Formula, Symmetry, Case, Functional, Remark, Transition level above valence band (+1/0) [eV]
NiPS, "Pbcn, no. 60", S-site vacancy, ML-DFT-HSE06, further charges may be stable, 0.5
LuMg4Ga5O13, "Pna21, no. 33", Si substitutional on Ga, ML-DFT-HSE06, further charges may be stable, 4.9
Ta4V2Cu8Ni4O27, "Cm, no. 8", native O interstitial, ML-DFT-HSE06, further charges may be stable, 0.8
SbAsO4, P21/m, Te on Sb's site, ML-DD-RSH-CAM, further charges may be stable, 3.6